| Crystal | Symmetry | Theory | Long-wavelength index of refraction |
|---|---|---|---|
| C11H9F2NO3 | P21 | ML-r2SCAN+rVV10 shifted to the HSE06 gap | 1.70 |
| H15C12SN2O5 | Pc, #7 | ML-r2SCAN shifted to the HSE06 gap | 1.76 |
| LiCu2AsS4 | I-42m, #121 | ML-r2SCAN shifted to the HSE06 gap | 2.81 |
| CsVTe4 | P4/nbm, #125 | ML-r2SCAN+rVV10 shifted to the HSE06 gap | 3.32 |
| Ca2CrSbSe6 | P21/m | ML-r2SCAN+U shifted to the HSE06 gap | 3.51 |
| CuAsF5 | Immm, #71 | ML-r2SCAN shifted to the HSE06 gap | 1.67 |
| (NH4)2IrF6 | P-3m1, #164 | ML-r2SCAN+rVV10 shifted to the HSE06 gap | 1.588 |
| Th2N2Se | I4/mmm, #139 | ML-r2SCAN shifted to the HSE06 gap + SOC | 2.76 |